tetragonal SrAgSF (P4/nmm, #129) / ML-DFT (r2SCAN) / mean electron mass: 0.4 m_e